Estimated by a model fitted to DFT

Within ML-predicted r²SCAN+rVV10, a BaMg$_2$P$_2$(0001) [P-3m1]/BN(0001) [P6$_3$/mmc] stack is found to have a work of separation of 0.3 J/m².

a Co(100) [Fm-3m]/Zr$_3$GeO$_8$(001) [I-42m] stack was studied in ML-predicted r²SCAN+rVV10 (remark: this method failed a lab check: work of separation), where its work of separation equals 1.82 J/m².

a film of Ir(001) on C(001) (diamond type) was studied in ML-predicted r²SCAN+rVV10 (remark: this method failed its lab check), where its work of separation equals 4.08 J/m².

Within ML-predicted r²SCAN+rVV10, Mo(110) on PdSi(011) (MnP structure) (remark: this method has passed no lab check, and failed one on pairs that react) is found to have a work of separation of 3.78 J/m².

Within ML-predicted r²SCAN+rVV10, a Ti$_5$Te$_4$(110) [I4/m]/PdTe(0001) [P6$_3$/mmc] stack is found to have a work of separation of 1.45 J/m².

a Mo$_2$N(001) [I4$_1$/amd]/CuInTe$_2$(110) [I-42d] stack was studied in ML-predicted r²SCAN+rVV10 (remark: this method failed a lab check: work of separation), where its work of separation equals 1.76 J/m².

a PtSn(10-11) [P6$_3$/mmc]/Ta$_3$B$_2$(100) [P4/mbm] stack was studied in ML-predicted r²SCAN+rVV10, where its work of separation equals 3.69 J/m².

Within ML-predicted r²SCAN+rVV10, a HfN(100) [Fm-3m]/InF$_3$(11-20) [R-3c] stack (remark: this method failed a lab check: work of separation) is found to have a work of separation of 2.91 J/m².

a NbTe$_4$(111) [P4/mcc]/Pt(111) [Fm-3m] stack was studied in ML-predicted r²SCAN+rVV10, where its work of separation equals 2.1 J/m².

a TbAs(100) [Fm-3m]/Ti(10-10) [P6$_3$/mmc] stack was studied in ML-predicted r²SCAN+rVV10, where its work of separation equals 2.62 J/m².

an InI(010) [Cmcm]/InSb(110) [F-43m] stack was studied in ML-predicted r²SCAN+rVV10, where its work of separation equals 0.29 J/m².

a NbAs(001) [I4$_1$md]/Y$_2$BiO$_2$(101) [I4/mmm] stack was studied in ML-predicted r²SCAN+rVV10, where its work of separation equals 2.17 J/m².

Within ML-predicted r²SCAN+rVV10, a MgB$_2$(10-11) [P6/mmm]/InAs(111)A [F-43m] stack (remark: this method failed a lab check: work of separation) is found to have a work of separation of 1.04 J/m².

Within ML-predicted r²SCAN+rVV10, a Rh$_2$O$_3$(100) [Pbcn]/HfS$_3$(001) [P2$_1$/m] stack is found to have a work of separation of 1.11 J/m².

Within ML-predicted r²SCAN+rVV10, a CdSe(110) [F-43m]/Sc$_2$S$_3$(001) [Fddd] stack is found to have a work of separation of 0.49 J/m².

a Ca(111) [Fm-3m]/LaRh(010) [Cmcm] stack was studied in ML-predicted r²SCAN+rVV10, where its work of separation equals 1.11 J/m².

Within ML-predicted r²SCAN+rVV10, a film of Ir(111) on orthorhombic perovskite-structured NaTaO$_3$(001) (remark: this method failed a lab check: a work of adhesion's change between two substrates) is found to have a work of separation of 1.03 J/m².

Within ML-predicted r²SCAN+rVV10, P-3m1 Ag2F(10-10) on Fm-3m GdSb(100) is found to have a work of separation of 1.93 J/m².

an Os(10-10) [P6$_3$/mmc]/Ag$_3$PO$_4$(100) [P-43n] stack was studied in ML-predicted r²SCAN+rVV10 (remark: this method failed a lab check: work of separation), where its work of separation equals 2.2 J/m².

Within ML-predicted r²SCAN+rVV10, a MgAu(110) [Pm-3m]/TiIr$_3$(110) [Pm-3m] stack is found to have a work of separation of 3.35 J/m².

Within ML-predicted r²SCAN+rVV10, Co(0001) on ZrSi(111) (FeB structure) (remark: this method has passed no lab check, and failed one on pairs that react) is found to have a work of separation of 3.51 J/m².

a Rh(100) [Fm-3m]/InP(111)B [F-43m] stack was studied in ML-predicted r²SCAN+rVV10 (remark: this method failed a lab check: work of separation), where its work of separation equals 3.94 J/m².

Within ML-predicted r²SCAN+rVV10, a TiGe$_2$(010) [Fddd]/Ni$_3$C(01-12) [R-3c] stack is found to have a work of separation of 3.58 J/m².

Within ML-predicted r²SCAN+rVV10, a Ti$_2$GaC(0001) [P6$_3$/mmc]/Re(10-11) [P6$_3$/mmc] stack is found to have a work of separation of 5.75 J/m².